Values estimated by a neural network for real and hypothetical materials (not simulated directly):

| crystal | theory | remark | formation energy [eV/atom] |
|---|---|---|---|
| amorphous S-Ge-As (28 at.% Ge and 26 at.% As, balance S) | ML-r²SCAN+D3 | a learned potential made the glass | -0.12 |
| amorphous S-Sb (32 at.% Sb, balance S) | ML-r²SCAN+D3 | a learned potential made the glass | -0.14 |
| amorphous SiTaAlON (19.6 at.% Si, 9.3 at.% Ta, 4.3 at.% Al, 62.8 at.% O and 4 at.% N) | ML-DFT (r2SCAN) | a learned potential made the glass | -2.80 |
| amorphous Se-Ge (13 at.% Ge, balance Se) | ML-r²SCAN+D3 | a learned potential made the glass | -0.02 |
| amorphous As-S (45 at.% S, balance As) | ML-r²SCAN+D3 | a learned potential made the glass | -0.01 |
| amorphous Te-Ge-Sc (18 at.% Ge and 12 at.% Sc, balance Te) | ML-r²SCAN+D3 | a learned potential made the glass | -0.12 |
| amorphous lanthanum aluminum silicon titanium oxide (Al/(La+Al+Si+Ti) = 0.22, Si/(La+Al+Si+Ti) = 0.19, Ti/(La+Al+Si+Ti) = 0.13) | ML-DFT (r2SCAN) | a learned potential made the glass | -3.41 |
| amorphous SiMgYON (22.6 at.% Si, 14.4 at.% Mg, 4.1 at.% Y, 45.4 at.% O and 13.6 at.% N) | ML-DFT (r2SCAN) | a learned potential made the glass | -2.55 |